* orthorhombic Ga10 O20 Pb3 Si1 in Pbcn: ML-r2SCAN hole density of states mass 7 m_e
* Na4UMo4O16 in I41/a: ML-r²SCAN+U hole density of states mass 16 m_e
* RbBiCoCl6 in P-31c: ML-r²SCAN+U+rVV10 hole density of states mass 11 m_e
* monoclinic I1 O10 P2 Pr5 in C2/m: ML-r2SCAN hole density of states mass 6 m_e
* monoclinic O7 Rb2 Se2 in C2/c: ML-r2SCAN hole density of states mass 19 m_e
* triclinic P2H14C9Cl2O in P1: ML-r²SCAN+rVV10 hole density of states mass 9 m_e
* triclinic C10H12I10S8 in P-1: ML-r²SCAN+rVV10 hole density of states mass 5 m_e
* tetragonal Cs3 H1 O20 P8 in P4: ML-r²SCAN+U hole density of states mass 14 m_e
* monoclinic I4 K1 Na1 Rb2 in P2/m: ML-r²SCAN+rVV10 hole density of states mass 3.6 m_e
* tetragonal La1 O8 W2 Y1 in I-4: ML-r²SCAN+U hole density of states mass 8 m_e
* monoclinic O4 Pa1 Y1 in P21/c: ML-r2SCAN hole density of states mass 2.7 m_e
* Cs2KBi2Br9 in P-3m1: ML-r²SCAN+rVV10 hole density of states mass 2.5 m_e
* tetragonal Ac2 Cd1 O14 V4 in P4/m: ML-r2SCAN hole density of states mass 9 m_e
* triclinic Ag1 Cr2 F14 Sr2 W1 in P-1: ML-r²SCAN+U hole density of states mass 12 m_e
* orthorhombic Cd2 F8 Na1 Sc1 in Cmmm: ML-r2SCAN hole density of states mass 8 m_e
* Zn2ScTaO6 in R3: ML-r2SCAN hole density of states mass 6 m_e
* Tl2RuBr4F2 in C2/m: ML-r²SCAN+rVV10 hole density of states mass 4 m_e
* monoclinic Fe2 O18 S6 Zn3 in P21/c: ML-r²SCAN+U hole density of states mass 12 m_e
* triclinic C13H14Cl2 in P-1: ML-r²SCAN+rVV10 hole density of states mass 8 m_e
* monoclinic Bi3 S6 Sb1 in P21: ML-r²SCAN+rVV10 hole density of states mass 2.4 m_e
* rhombohedral Cd3 O48 Sr10 Ta14 in R3: ML-r2SCAN hole density of states mass 9 m_e
* orthorhombic Ca1 O5 Sr1 Tm2 in Pbca: ML-r2SCAN hole density of states mass 5 m_e
* monoclinic Ca1 La1 Mn1 N4 in Cm: ML-r2SCAN hole density of states mass 5 m_e
* tetragonal Bi1 F6 Mn1 in P42/m: ML-r²SCAN+U hole density of states mass 3.1 m_e
* triclinic C14H11ErN2O11 in P-1: ML-r²SCAN+rVV10 hole density of states mass 10 m_e
* monoclinic Cl3 Cs1 Fe1 Fr1 O3 in Pm: ML-r²SCAN+rVV10 hole density of states mass 7 m_e
* monoclinic Li1 Na2 Np1 Po4 in P2/m: ML-r2SCAN hole density of states mass 2.3 m_e
* Ba3P3N7 in P2/c: ML-r2SCAN hole density of states mass 3.9 m_e
* BeP2 in Pna21: ML-r2SCAN hole density of states mass 1.0 m_e
* orthorhombic Cl1 Ge2 Nd3 O8 in Pnma: ML-r2SCAN hole density of states mass 6 m_e
* hexagonal Cu1 O2 Pb1 in P63/m: ML-r2SCAN hole density of states mass 6 m_e
* orthorhombic K2 O10 Si4 Zn1 in P212121: ML-r2SCAN hole density of states mass 14 m_e